Output of a DFT surrogate for materials that may not exist

With ML-HSE06 hybrid DFT, we obtain for CuDyPbSe₃ (Pnma) (remark: 4f levels left out) a predicted energy band gap of 1.99 eV.